Estimates for ideal, clean interfaces

When a tetragonal MgF2(110)/trigonal SrMg2N2(0001) junction is calculated with estimated r²SCAN+rVV10, the ideal work of separation is 0.67 J/m^2. When an orthorhombic Pt3Ge2(101)/tetragonal TeO2(100) junction is calculated with estimated r²SCAN+rVV10 (remark: this method failed a lab check: work of separation), the ideal work of separation is 0.6 J/m^2. We ran estimated r²SCAN+rVV10 on an orthorhombic Cu3Al(100)/cubic ZnSe(110) junction (remark: this method failed a lab check: work of separation) and found that its ideal work of separation is 0.9 J/m^2. When V-terminated VB2(0001) (aluminium diboride structure) with a Zn(0001) overlayer is calculated with estimated r²SCAN+rVV10 (remark: this method has passed no lab check, and failed one on pairs that react), the ideal work of separation is 3.52 J/m^2. When a hexagonal YCu5(10-10)/cubic RbBr(110) junction is calculated with estimated r²SCAN+rVV10 (remark: this method failed a lab check: work of separation), the ideal work of separation is 0.44 J/m^2. We ran estimated r²SCAN+rVV10 on a cubic YbIn(110)/orthorhombic BaZnOS(110) junction (remark: this method failed a lab check: work of separation) and found that its ideal work of separation is 1.7 J/m^2. We ran estimated r²SCAN+rVV10 on a tetragonal In(110)/TaN(11-20) [P-6m2] junction and found that its ideal work of separation is 2.37 J/m^2. When a trigonal ZrS2(0001)/orthorhombic RbO(011) junction is calculated with estimated r²SCAN+rVV10, the ideal work of separation is 0.44 J/m^2. We ran estimated r²SCAN+rVV10 on Pm-3m RbCaF3(100) on Fm-3m PbSe(100) and found that its ideal work of separation is 0.55 J/m^2. We ran estimated r²SCAN+rVV10 on R-3m Bi3Se4(0001) on I4/mmm Dy2O2Te(101) (remark: this method failed a lab check: work of separation) and found that its ideal work of separation is 0.45 J/m^2. When a tetragonal ZnSnP2(100)/orthorhombic CaZrO3(010) junction is calculated with estimated r²SCAN+rVV10, the ideal work of separation is 0.72 J/m^2. When a cubic YB12(110)/cubic Ti3AlC(110) junction is calculated with estimated r²SCAN+rVV10, the ideal work of separation is 6.04 J/m^2.